# Neural-network predictions (not calculations)

[ML-r²SCAN] ordered Sr0.6Ca0.4Cu6SiSn3 (space group I4/mmm, no. 139): optical reflectivity R at 650 nm = 61.3 %
[ML-r²SCAN] ZnAu7Ba2 (space group P-4m2, no. 115): optical reflectivity R at 650 nm = 59.0 %
[ML-r²SCAN] YZn6Fe6SbRh7 (space group I4/mmm, no. 139): optical reflectivity R at 650 nm = 56.8 %
[ML-r²SCAN] Co4Ba4As7N (space group Cmmm, no. 65): optical reflectivity R at 650 nm = 42.1 %
[ML-r²SCAN] SrSbPd (space group P21/c, no. 14): optical reflectivity R at 650 nm = 43.4 %
[ML-r2SCAN+rVV10] ordered AgTe0.5Se0.25S1.25 (space group Amm2, no. 38): optical reflectivity R at 650 nm = 34.5 %
[ML-r²SCAN] Ba3Sr2Al9Sb4Pd6 (space group P63/mmc, no. 194): optical reflectivity R at 650 nm = 45.0 %
[ML-r²SCAN] Rh5TiSi4 (space group P4/mmm, no. 123): optical reflectivity R at 650 nm = 50.0 %
[ML-r²SCAN] Sn4Cu3Al8Ac6Ca3 (space group Pmmn, no. 59): optical reflectivity R at 650 nm = 52.4 %
[ML-r²SCAN] Sc2IrO5 (space group P2/m): optical reflectivity R at 650 nm = 14.9 %
[ML-r²SCAN] InLa2ScB (space group P4/mmm, no. 123): optical reflectivity R at 650 nm = 49.7 %
[ML-r²SCAN] GaZn6Sc5 (space group Immm, no. 71): optical reflectivity R at 650 nm = 53.6 %
[ML-r²SCAN] Mo6Ta5Hf (space group Immm, no. 71): optical reflectivity R at 650 nm = 56.9 %
[ML-r²SCAN] CuV14Ge (space group Cmmm, no. 65): optical reflectivity R at 650 nm = 56.7 %
[ML-r²SCAN] Sn8PdHf4 (space group Pmm2, no. 25): optical reflectivity R at 650 nm = 58.0 %
[ML-r²SCAN] Pt3As2 (space group P-3m1, no. 164): optical reflectivity R at 650 nm = 59.7 %
[ML-r2SCAN+rVV10] NiSrSb (space group P213, no. 198): optical reflectivity R at 650 nm = 48.3 %
[ML-r2SCAN+rVV10] GaLa (space group R-3m, no. 166): optical reflectivity R at 650 nm = 58.3 %
[ML-r²SCAN] NiRhSb4 (space group P21/c, no. 14): optical reflectivity R at 650 nm = 59.0 %
[ML-r²SCAN] Rh6NbHf5 (space group P-6, no. 174): optical reflectivity R at 650 nm = 54.6 %
[ML-r²SCAN] Rh6Pd6Cu2Zn4La3 (space group P4/mmm, no. 123): optical reflectivity R at 650 nm = 54.9 %
[ML-r²SCAN] Zn2Mn3 (space group P42/mnm, no. 136): optical reflectivity R at 650 nm = 57.5 %
[ML-r²SCAN] Ti3Al2GaSiRh (space group R3m): optical reflectivity R at 650 nm = 54.5 %
[ML-r²SCAN] ordered RhGe0.25Si0.75 (space group Pm, no. 6): optical reflectivity R at 650 nm = 42.8 %
[ML-r²SCAN] V10Cr6Fe9Sb10 (space group P-4m2): optical reflectivity R at 650 nm = 53.7 %
[ML-r²SCAN] ZnIn3Ba2 (space group Cm, no. 8): optical reflectivity R at 650 nm = 55.6 %
[ML-r2SCAN+rVV10] AuCuBa2P2 (space group P-6m2, no. 187): optical reflectivity R at 650 nm = 41.3 %
[ML-r²SCAN] Ni4La15Sr5Sb4 (space group I4/mmm, no. 139): optical reflectivity R at 650 nm = 49.7 %
[ML-r²SCAN] Au3Ga3Al2Sc3Ca3 (space group C2/m, no. 12): optical reflectivity R at 650 nm = 55.5 %
[ML-r²SCAN] Ta5Sn2 (space group C2/m): optical reflectivity R at 650 nm = 53.9 %
[ML-r²SCAN] Zn2Pt (space group P63/mmc, no. 194): optical reflectivity R at 650 nm = 69.8 %
[ML-r²SCAN] Li6MgAs3P (space group P-6m2, no. 187): optical reflectivity R at 650 nm = 30.8 %